These calculated values have been blurred a little, so none is exact.

Modelling diffusion of the Cl(F)-V(F) complex in calcium difluoride (CaF2) (Fm-3m, fluorite-type, +1 charge state) with approximate r²SCAN, one finds that the 3D migration barrier is 1.04 eV.
The approximate r²SCAN migration barrier Em in the [1 -1 -1] direction for diffusion of the N(O)-V(O) complex in yttrium aluminum garnet (Y3Al5O12) (Ia-3d, garnet, -1 charge state) (remark: At the highest saddle the closed shell isn't the lowest electronic state) is 3.4 eV.
The 3D migration barrier that approximate r²SCAN assigns to diffusion of the Cd(Mg)-V(Mg) complex in magnesia (MgO) (Fm-3m, rock-salt, -2 charge state) is about 2.5 eV.
For Ar diffusing interstitially in tungsten(IV) selenide (WSe2) (P63/mmc, bulk 2H, neutral) (remark: r2SCAN's barrier changed by -0.32 eV from the smaller supercell to the larger, so it may not be converged in the cell's size), approximate HSE06 gives the migration barrier in the (0 0 1) plane as about 1.88 eV.
Approximate HSE06 puts the 3D migration barrier for Ga migration by the vacancy mechanism in InP (F-43m, zinc-blende, on In's site, paired with a vacancy of In, charge -3) at about 1.95 eV.
For La diffusing interstitially in strontium titanium oxide (SrTiO3) (I4/mcm, tetragonal, +3 charge state) (remark: In r2SCAN a form with the displaced host atom further from the guest, or the host further rearranged, lies up to 0.8 eV below the lowest compact form), approximate HSE06 gives the 3D migration barrier as 2.1 eV.
The value we adopt for the approximate HSE06 3D migration barrier of Cr diffusing interstitially in zinc(II) selenide (ZnSe) (F-43m, zinc-blende, +1 charge state, unpaired electrons: 5) is about 0.67 eV.
What does approximate r²SCAN give for the 3D migration barrier of Br diffusing interstitially in carbon (C) (Fd-3m, diamond-cubic, +1 charge state)? about 5.68 eV.
In approximate HSE06, the 3D migration barrier associated with He diffusing interstitially in aluminium arsenide (AlAs) (F-43m, zinc-blende, neutral) is about 0.54 eV.
If approximate HSE06 is used for Mn diffusing interstitially in zirconium orthosilicate (ZrSiO4) (I41/amd, zircon-type, +3 charge state, unpaired electrons: 4), the resulting migration barrier Em in the [0 0 1] direction is 0.1 eV.
Method: approximate HSE06; property: migration barrier in the (1 0 0) plane; structure: He diffusing interstitially in zirconium oxide (ZrO2) (P21/c, monoclinic, neutral); value: 1.37 eV.
With exchange and correlation described by approximate HSE06, the migration barrier in the (0 0 1) plane for Cr diffusing interstitially in molybdenum(IV) sulfide (MoS2) (P63/mmc, bulk 2H, +1 charge state, unpaired electrons: 5) is 0.20 eV.
Approximate HSE06 predicts the 3D migration barrier for Al diffusing interstitially in scandium(III) oxide (Sc2O3) (Ia-3, bixbyite, +3 charge state) to be 1.9 eV.
Result for diffusion of the C(O)-V(O) complex in silicon dioxide (SiO2) (P3221, α-quartz, -2 charge state) (remark: The r2SCAN search in the smaller supercell gave a path whose top lies 0.4 eV above this path's highest saddle in that same cell; In r2SCAN a form with the empty site further from the guest, or the host further rearranged, lies up to 0.8 eV below the lowest compact form; The r2SCAN search in 72 sites also met a path whose top is at only about 4.2 eV; The lowest form's or the saddle's largest moves, in the smaller cell and then in HSE06, add up to over 0.8 Å, so HSE06's value is less sure), approximate r²SCAN level, migration barrier Em in the [0 0 1] direction: 4.47 eV.
Approximate r²SCAN | F diffusing interstitially in platinum (Pt) (Fm-3m, fcc) | 3D migration barrier | about 0.4 eV
The table lists the approximate r²SCAN 3D migration barrier for Co diffusing interstitially in calcium difluoride (CaF2) (Fm-3m, fluorite-type, +1 charge state, unpaired electrons: 2) as 1.91 eV.
With exchange and correlation described by approximate HSE06, the migration barrier in the (0 0 1) plane for Sb diffusing interstitially in lanthanum(III) oxide (La2O3) (P-3m1, hexagonal, +5 charge state) is 2.10 eV.
